These calculated values have been blurred a little, so none is exact

## WSe2 in P63/mmc, Mo migration by the interstitial mechanism, bulk 2H, charge +2, unpaired electrons: 4
approximate r²SCAN results
remark: r2SCAN's barrier changed by -0.13 eV from the smaller supercell to the larger, so it may not be converged in the cell's size
2D migration barrier in the (0 0 1) plane: 0.77 eV

## diamond-cubic germanium, migration of the Ga_{Ge}–V_{Ge} pair, charge state -2, unpaired electrons: 1
approximate HSE06 results
remark: The final single points moved r2SCAN's barrier by -0.14 eV, so it depends on the k-points, or on which electronic state a run finds; At the lowest form or the saddle a carrier is only weakly bound, and spreads over much of the supercell; The program warned of excitonic_instability at the lowest form or on the highest hop, so an electronic state may not be the lowest
migration barrier for 3D diffusion: 0.6 eV

## zincblende zinc selenide, migration of the Li_{Zn}–V_{Zn} pair, charge state -3
approximate r²SCAN results
remark: The guest and the vacancy have formal charges of one sign, so they may repel, and be kept together only by the definition
migration barrier for 3D diffusion: 1.27 eV

## wurtzite aluminum nitride, interstitial C (C_{i}) diffusion, charge state +2
approximate r²SCAN results
2D migration barrier in the (0 0 1) plane: 1.54 eV